Q: What does ML-r2SCAN+rVV10 with HSE06 band edges give for Pm-3m PrHg(111) on Cmc21 BaMgF4(010) (remark: this method failed a lab check; 4f levels left out)?
A: The φBn is 1.43 eV.

Task: estimate the ML-r2SCAN+rVV10 with HSE06 band edges result for HfZrO4(001) (P21) [ferroelectric hafnia (100)] with a NdCd(110) (Pm-3m) overlayer (remark: this method failed a lab check; 4f levels left out).
Answer: φBn 1.07 eV

Q: What does ML-r2SCAN+rVV10 with HSE06 band edges give for MoO3(100) (Pnma) with a Ni3Sn4(100) (C2/m) overlayer (remark: this method failed a lab check)?
A: The φBn is 0.26 eV.

Q: What does ML-r2SCAN+rVV10 with HSE06 band edges give for GeO2(100) (P42/mnm) with a ScPt(110) (Pm-3m) overlayer (remark: this method failed a lab check)?
A: The φBn is -0.01 eV.

Task: estimate the ML-r2SCAN+rVV10 with HSE06 band edges result for Bi2GeO5(100) (Cmc21) with a CuAl(10-1) (C2/m) overlayer (remark: this method failed a lab check).
Answer: φBn 0.53 eV

Task: estimate the ML-r2SCAN+rVV10 with HSE06 band edges result for InPS4(100) (I-4) with an AlTi4N3(0001) (P63/mmc) overlayer (remark: this method failed a lab check).
Answer: φBn 1.76 eV

Q: What does ML-r2SCAN+rVV10 with HSE06 band edges give for KMnF3(100) (Pm-3m) with a TiRu(100) (Pm-3m) overlayer (remark: this method failed a lab check)?
A: The φBn is 2.25 eV.

Task: estimate the ML-r2SCAN+rVV10 with HSE06 band edges result for P(010) (Cmce) with a Hf(0001) (P63/mmc) overlayer (remark: this method failed a lab check).
Answer: φBn 0.26 eV